ML estimates for materials that may not exist.

ML-r²SCAN shifted to the HSE06 gap run on Na2Li3Ta2Nb3F30 in C2/m finished: birefringence at 589 nm = 0.0142
ML-r²SCAN+rVV10 with HSE06 band edges run on cubic TiN (100) on a rhombohedral ScBO3 (10-14) substrate (remark: this method failed a lab check) finished: hole barrier = 5.08 eV
ML-GGA-PBEsol run on CuV2Te4 in Fd-3m finished: density = 6.77 g/cm³
ML-r²SCAN+rVV10 run on Hf3Te2 in I4/mmm finished: volume = 24.8 Å³/atom
ML-r²SCAN+rVV10 run on HfSiSe6 in C2/m finished: distance to the next valence band = 0.153 eV
ML-r²SCAN run on PdAu6Sn in P-6m2 finished: volume = 17.7 Å³/atom
ML-r²SCAN run on BaAl5Pd2 in Immm finished: Poisson ratio = 0.235
ML-r²SCAN+rVV10 with HSE06 band edges run on rhombohedral GaGeTe (0001)/cubic ScAuSn (100) interface finished: conduction offset (film less substrate) = -0.05 eV
ML-r²SCAN run on Ca2Ta2Re2NiO15 in P2/c finished: strongest infrared line's intensity = 2786 km/mol
ML-r²SCAN run on Sr6Sn12Ir9Pd2Pt in I4/mmm finished: least unscreened plasma energy over polarisations = 1.81 eV
ML-r²SCAN run on Ti2Pd6Pt in C2/m finished: highest plasma frequency = 3.55 eV
ML-r²SCAN run on Sc2MgZrN in P4/mmm finished: magnetic moment = 0.001 μB/atom